ML estimates for possibly hypothetical materials (not calculations).

Crystal  Space group  Theory  mh* [m₀]
HgBeS2  Pmn21  ML-r²SCAN+rVV10  0.68
KNa2GdBr6  R3  ML-r²SCAN+rVV10  7.4
Y2TmRu2AuO11  R3m  ML-HSE06  3.4
Be7HgPo6Te2  C2  ML-r²SCAN  0.40
RaB4S7  Pmn21  ML-r²SCAN  1.59
SF3·3H2O  P21/c  ML-r²SCAN+U+rVV10  14.3
Sr3CoNb2O9  C2/m  ML-r²SCAN+U  4.9
Cs3AsF8  P63mc  ML-r²SCAN  7.6